Estimates, from a fitted model

Columns: ML-estimated bulk modulus [GPa]; ML-estimated Debye temperature [kelvin]; ML-estimated coefficient of thermal conductivity [W/(m K)]; ML-estimated enthalpy of formation ΔH_f [eV/atom]; ML-estimated melting point T_m [K]
Ca2N3 [C2/m] 75 460 5.1 -0.64 1200
Ag2W3Te2O14 55 250 1.03 -1.6 1000
Ta0.6Nb0.4P0.83 200 420 13.1 -0.9 2300
Ca6Ge6Hf 56 320 3.57 -0.68 1600
BaCO2 53 250 2.54 -2.2 1400
Sm3MoO7 123 410 1.46 -3.3 2000
La2B 43.6 210 10.2 -0.22 1300
Ba2CrReCl6 35.7 180 0.76 -2.0 1000